Estimates for ideal, clean interfaces

| compound | method | remark | separation work [J m-2] |
|---|---|---|---|
| cubic GaP(110) with a tetragonal TiAlN$_2$(001) [rock salt (100)] overlayer | ML-r2SCAN+rVV10 | this method failed a lab check: work of separation | 1.27 |
| hexagonal Cd(10$\bar{1}$1) with a hexagonal Tm(0001) overlayer | ML-r2SCAN+rVV10 | - | 2.31 |
| cubic antiperovskite Ca$_3$PN(110) with a cubic Ca$_3$SnO(110) overlayer | ML-r2SCAN+rVV10 | - | 2.04 |
| hexagonal YCuO$_2$(11$\bar{2}$0) with an orthorhombic YCuS$_2$(100) overlayer | ML-r2SCAN+rVV10 | - | 1.26 |
| hexagonal Mo$_2$GaC(0001) with a tetragonal Zr$_2$Si(211) overlayer | ML-r2SCAN+rVV10 | - | 4.7 |
| P-6m2 NbN(10-10) on F-43m ZrCoBi(110) | ML-r2SCAN+rVV10 | this method failed a lab check: work of separation | 2.33 |
| cubic AuZn(111) with a rhombohedral Bi$_3$Se$_4$(0001) overlayer | ML-r2SCAN+rVV10 | - | 0.77 |
| B2 NdHg(100) with a tetragonal Ta$_3$B$_2$(110) overlayer | ML-r2SCAN+rVV10 | - | 3.5 |